To the reader: each result here is what a machine-learned model estimates the named functional would give, not a calculation or measurement. Some random noise has been added.

Question: For the first-neighbour pair formed by Zn at a site normally held by Si and Fe substituting for Si in SiGe, ordered as zinc blende (the real alloy is random), what is the pair dissociation energy (energy needed to split the neutral pair into isolated neutral defects) in ML-HSE06? Answer: 0.52 eV.
In the case of a pair of adjacent defects in SiC (F-43m) comprising the Fe interstitial and the Ag_Si substitutional defect, the pairing energy (isolated neutral defects minus neutral pair, positive if bound) from ML-HSE06 is about 2.5 eV.
When As on the Ge sublattice where YC2 meets Ge(111) (remark: an idealized interface) is treated with ML-r2SCAN, the segregation energy (minimum dopant energy over interface sites minus its energy within the semiconductor) is -1.7 eV.
The ML-r2SCAN+rVV10 relaxed work of separation for Ni(001) deposited over 1.3e15 B atoms per square centimetre on zinc blende-type SiC(110) (remark: this method failed its lab check) is about 3.1 J/m2.
The short answer is that the ML-HSE06 defect-defect binding energy for the nearest-neighbour pair of one Bi atom in place of a host Si atom and a single Ge atom replacing Si in hafnon, HfSiO4 (remark: all defects neutral) is about 0.9 eV.
Estimated dopant segregation energy for Ta at an interstitial site placed at the Pt-on-Si(001) interface (remark: an idealized interface) (ML-r2SCAN): about -2.65 eV.
